Estimates, from a fitted model

Each compound, then its ML-estimated thermal conductivity [W/(m K)]
Y6RuSb2: 2.4
Er2Yb2Sc2Ge6O21 (space group No. 12): 3.8
Hf6AlCoTe6: 1.1
CsBr0.06Cl0.94: 0.77
Ca0.8Ba0.2Rh1.9As2: 12
KGa2AgTe4: 0.71
Cd0.99Ba0.01O: 6.5
LiBrO3 (space group No. 173): 1.5
As2W3O11: 2.8
Sr7Ga4S13: 1.3
BaTl2O4: 1.8
CdN2Si: 14
BeAg2SnTe4: 1.1
Ge1.7Sn0.3Sm2Te5: 0.56
Cu3NbS3.35Se0.65 (space group P-43m): 3.0
RbAuF3: 1.9
Eu2HgSe3: 0.9
CsNa5Al5FeO12: 2.8
ZnGaAs2: 7.4
Ce2Tl6Sn6Br21Cl3: 0.29
TiFeIn: 8
Bi1.6Sb0.4Se3: 0.62
Bi0.93Sb0.07: 7.8
Sc1.36In0.64Ir2: 27
La2Zr2S7: 1.1
BeAl1.96Cr0.04O4: 25
Ba2Bi2Pb3S6F6: 0.72
Na2YScF8: 3.4
Ca2.958Mn0.0028Sc0.0002Fe0.099Al1.94Si3O12: 7.2
Cr3Ni3Bi4: 4.0
copper(I) phosphate (space group No. 31): 2.0
Cr0.88V0.12O2: 6.0